Machine-learning estimates, not calculations

compound; space group; case; method; remark; result
monoclinic hafnium(IV) oxide; #14; Be dopant on a Hf site complexed with a Sn dopant on a Hf site (Be(Hf)–Sn(Hf)); ML-HSE06 hybrid DFT; -; association energy (positive if bound) for Be(Hf)^{•} + Sn(Hf)^{×} -> (Be(Hf)–Sn(Hf))^{•} 0.38 eV
α-Al2O3; R-3c; Ni on Al's site next to Ti on Al's site; ML-estimated HSE06 hybrid DFT; -; association energy (positive if bound) for Ni(Al)′ + Ti(Al)′ -> (Ni(Al)–Ti(Al))′′ -0.08 eV
La2O3; P-3m1; Ta migration by the vacancy mechanism, hexagonal, on La's site, paired with a vacancy of La, charge -1; ML-r2SCAN meta-GGA; -; migration barrier 2.16 eV
monoclinic InGaZnO4 (indium gallium zinc oxide); #10; O-on-In antisite defect complexed with the Na interstitial (O(In)–Na(i)), ordered alloy phase; estimated HSE06 hybrid DFT; shallow levels aren't counted; (2+/+) charge transition level above the VBM 1.39 eV
wurtzite beryllium monoxide; -; La dopant on a Be site complexed with the F interstitial (La(Be)–F(i)); ML-predicted HSE06 hybrid DFT; -; association energy (positive if bound) for La(Be)^{•} + F(i)^{•} -> (La(Be)–F(i))^{••} 0.44 eV
bixbyite In2O3; Ia-3; interstitial F next to interstitial O; ML-estimated HSE06 hybrid DFT; -; association energy (positive if bound) for F(i)′ + O(i)^{×} -> (F(i)–O(i))′ 0.24 eV
4H-carborundum; -; Be dopant on a Si site complexed with the Cl interstitial (Be(Si)–Cl(i)); surrogate HSE06 hybrid DFT; shallow levels aren't counted; (0/−) charge transition level above the VBM 0.81 eV
GaN (gallium mononitride); -; Cd dopant on a Ga site complexed with a Zn dopant on a Ga site (Cd(Ga)–Zn(Ga)); surrogate HSE06 hybrid DFT; -; association energy (positive if bound) for neutral pair from neutral constituents 0.36 eV
tetragonal ZrSiO4 (zirconium(IV) silicate); #141; Na dopant on a Si site complexed with a vacant O site (Na(Si)–Va(O)); ML-estimated HSE06 hybrid DFT; shallow levels aren't counted; (+/−) charge transition level below the CBM 4.75 eV
monoclinic gallium sesquioxide; -; Mo dopant on a Ga site complexed with a Ti dopant on a Ga site (Mo(Ga)–Ti(Ga)); ML-predicted HSE06 hybrid DFT; -; association energy (positive if bound) for Mo(Ga)^{•} + Ti(Ga)^{•} -> (Mo(Ga)–Ti(Ga))^{••} -0.32 eV
AlN (aluminium nitride); -; Ta dopant on an Al site complexed with the Ni interstitial (Ta(Al)–Ni(i)); estimated HSE06 hybrid DFT; shallow levels aren't counted; (+/0) charge transition level above the VBM 4.22 eV
Si (elemental silicon); -; W at a substitutional site complexed with the Na interstitial (W(Si)–Na(i)); estimated HSE06 hybrid DFT; -; association energy (positive if bound) for W(Si)^{•} + Na(i)^{•} -> (W(Si)–Na(i))^{••} -0.22 eV